These calculated values have been blurred a little, so none is exact

approximate r2SCAN run on quartz-type GeO2, Ti_i [+4] finished: rate-limiting migration barrier (along [0 0 1]) = 1.24 eV